Surrogate-model predictions for materials that may not exist:

a film of P-43n silver phosphate (110) on R-3 calcium stannate (10-14) was studied in ML-r2SCAN+rVV10 with HSE06 band edges, where its valence offset (film less substrate) equals 1.15 eV.
Within ML-DFT-r2SCAN, Sc in Pd at 700 K is found to have a free energy of segregation to grain boundaries of -0.06 eV.